Estimates from a network trained on simulations for known or invented materials (not first-principles results):

compound  space group  case  functional  remark  result
BP(111)B with a Bi₂Te₃(0001) overlayer  -  -  ML-r2SCAN+rVV10 with HSE06 band edges  -  ΔEv (film relative to the substrate) -0.20 eV
Sr₃MgPtO₆  R3̄c  lithium substituting for magnesium (Li_Mg)  ML-r2SCAN with HSE06 band edges  further charges may be stable  trap level Et − Ev (0/-1) 0.92 eV
Ba₃In₄Bi₄  Immm  -  ML-DFT (r2SCAN)  -  estimated bandgap 0.00 eV
CrSO₄Cl  C2/m  -  ML-r2SCAN+U  -  conduction-band effective mass 3.5 m_e
Sr₂VN₃  C2/c  manganese substituting for vanadium (Mn_V)  ML-hybrid DFT (HSE06)  further charges may be stable  trap level Et − Ev (0/-1) 1.73 eV
AuSnBi  Pmn21  -  ML-r2SCAN+rVV10  -  estimated bandgap 0.00 eV
ZnAlSbTe  R3m  neutral vacancy on the aluminum sublattice (V_Al), Al-rich chemical potentials  ML-r2SCAN+rVV10  -  energy of formation 3.04 eV
Ca₃EuNbSe₂Br₁₀  P1̄  (11̄0) surface, from the bulk band edges  ML-r2SCAN+rVV10  -  ionisation energy 6.54 eV
Ba₃SnO(111) on Y₂Si₂O₇(110)  -  -  ML-r2SCAN+rVV10 with HSE06 band edges  this method failed a lab check  n-SBH 1.52 eV
Ni₃Sb in contact with H-terminated diamond(111)  -  -  ML-DFT (r2SCAN)  -  specific interfacial energy -0.14 J/m^2
Mo  Im-3m  dilute La solute  ML-DFT (r2SCAN)  -  enthalpy of solution from the pure element 3.39 eV
YRhC₂  Amm2  (001) surface  ML-DFT (r2SCAN)  -  surface energy 1.79 J/m^2
amorphous Bi63La22Ti15 oxide  -  -  ML-r2SCAN+rVV10  a learned potential made the glass  E_form -2.18 eV/atom
Sc₄Ga₇NiPt₄  R3̄m  -  ML-DFT (r2SCAN)  -  plasma energy 3.78 eV
Ce2U2N7  Fd-3m  -  ML-DFT (r2SCAN)  -  E_f -1.53 eV/atom
CuPd(110) on PbF2(110) (fluorite structure)  -  -  ML-r2SCAN+rVV10 with HSE06 band edges  -  n-SBH 2.74 eV
Rb₃NaCd₂O₄  P4/nmm  -  ML-r2SCAN+U+rVV10  -  estimated bandgap 1.60 eV
PoHfO₄  P2/c  neutral vacancy on the oxygen sublattice (V_O), O-rich chemical potentials  ML-DFT (r2SCAN)  -  energy of formation 3.45 eV
ZnSSe (Se content 12.5%)/CdMgS (Cd content 25%) grown on GaAs(001)  -  -  ML-HSE06+SOC  this method failed a lab check  ΔEc (second layer relative to the first layer) 0.00 eV
film of Lu₃Ni on a-HfO₂  -  -  ML-DFT (r2SCAN)  a learned potential made the glass; this method failed a lab check  effective gate work function φm,eff 3.30 eV
YGaN₂  Pna2₁  -  ML-r2SCAN+rVV10  -  estimated bandgap 2.71 eV
HfHgGe₂N₂O₁₂  I4mm  -  ML-r2SCAN and HSE06  -  electronic contribution to the dielectric constant 3.16
LaPtGa₆  P4/mmm  -  ML-DFT (r2SCAN)  -  E_f -0.64 eV/atom
In₀.₃₁₂₅Al₀.₆₈₇₅As₀.₁₈₇₅P₀.₈₁₂₅/InGaAs (In content 31.25%) grown on GaAs(001)  -  -  ML-HSE06+SOC  this method failed a lab check  ΔEv (first layer relative to the second layer) -0.84 eV